Task: estimate the ML-r2SCAN+rVV10 and r2SCAN result for rhombohedral Ba<sub>2</sub>ClN (space group R-3m).
Answer: highest infrared intensity among the vibrational modes 2012 km/mol